# Surrogate-model predictions for possibly hypothetical materials (not calculations)

Task: estimate the ML-r2SCAN result for the (130) face of Sc2ZrAs (Cmcm, No. 63).
Answer: vacuum work function 3.52 eV

Task: estimate the ML-r2SCAN+rVV10 result for Cs4CdAs14 (P21/c, No. 14).
Answer: ΔE_f -0.38 eV atom⁻¹

Q: What does ML-r2SCAN+rVV10 give for C13H11N3O5 (P21, No. 4)?
A: The electron effective mass is 9.4 mₑ.

Task: estimate the ML-r2SCAN+rVV10 result for P6/mmm LaCu2(10-10) on Fm-3m Xe(110) (remark: this method failed a lab check).
Answer: work of separation W_sep 0.17 J/m^2

Task: estimate the ML-r2SCAN, quasi-harmonic to first order result for Y3Ti4Cr2Te16 (C2/m, No. 12).
Answer: r2SCAN-calculated average linear thermal expansivity at room temperature 14.8 10⁻⁶/K

Task: estimate the ML-r2SCAN+rVV10 result for ZnInHfAs3 (Cm, No. 8) (300 K).
Answer: lattice thermal conductivity κ_pure of isotopically pure material 6.1 W/(m·K)

Q: What does ML-r2SCAN with HSE06 band edges give for antisite lithium on the magnesium sublattice in Li3Mg3Si2P5 (P63mc, No. 186) (in the growth environment that most promotes this defect) (remark: further charges may be stable)?
A: The formation energy (E_F = E_g/2) is 0.33 eV.

Q: What does ML-r2SCAN give for a neutral vacancy on the magnesium sublattice in MgF2 (P42/mnm, No. 136) (Mg-rich conditions)?
A: The defect formation enthalpy ΔH_f is 14.25 eV.